compound & space group & functional & optical dielectric constant \\
\hline
BaCo(AsO$_{4}$)$_{2}$ & Fmmm, #69 & ML-HSE06 hybrid DFT & 3.95 \\